{"compound": "SnRu₂Se₄", "space_group": "Pnma", "method": "ML-r2SCAN+rVV10", "hole mass [m_e]": 1.48}
{"compound": "Li2Cr2O7", "space_group": "Pnma", "method": "ML-r2SCAN, averaged at 300 K, over all directions", "average effective mass of holes [m_e]": 7.1}
{"compound": "Na₂Ca₂La₂Os₂SeO₁₃", "space_group": "P1", "method": "ML-r2SCAN", "hole mass [m_e]": 7.9}
{"compound": "pyrochlore Yb₂Ti₂O₇", "method": "ML-r2SCAN", "hole mass [m_e]": 4.1}
{"compound": "MgHfF₆", "space_group": "Fm3̄m", "method": "ML-r2SCAN", "hole mass [m_e]": 4.1}
{"compound": "KCaUBr₆", "space_group": "P3̄1c", "method": "ML-r2SCAN+U", "hole mass [m_e]": 41}
{"compound": "La₆Sm₄Fe₃Se₉S₉", "space_group": "P1̄", "method": "ML-r2SCAN", "hole mass [m_e]": 10.2}
{"compound": "YFeSc₂O₆", "space_group": "I4̄2d", "method": "ML-r2SCAN+U", "hole mass [m_e]": 5.0}
{"compound": "Ba3SiAs4", "space_group": "Pnma", "method": "ML-r2SCAN+rVV10", "hole mass [m_e]": 0.84}
{"compound": "Ag₂CrO₄", "space_group": "Fddd", "method": "ML-r2SCAN", "hole mass [m_e]": 1.91}
{"compound": "GaCl₂", "space_group": "Pnna", "method": "an ML model of a calculation of effective masses (r2SCAN on HSE06's structure, without spin-orbit coupling)", "average effective mass of holes [m_e]": 3.07}
{"compound": "FrLiZrF₆", "space_group": "P3̄1c", "method": "ML-r2SCAN", "hole mass [m_e]": 17.2}
{"compound": "C₁₅H₁₀BaO₆", "space_group": "P2/c", "method": "ML-r2SCAN+rVV10", "hole mass [m_e]": 7.6}
{"compound": "Mg4P6N12O", "space_group": "I-43m", "method": "ML-r2SCAN", "hole mass [m_e]": 4.2}
{"compound": "C₁₀H₁₆ClNO₄", "space_group": "P1", "method": "ML-r2SCAN+rVV10", "hole mass [m_e]": 10.4}
{"compound": "LiHgNiF₆", "space_group": "P3̄1c", "method": "ML-r2SCAN+U", "hole mass [m_e]": 4.0}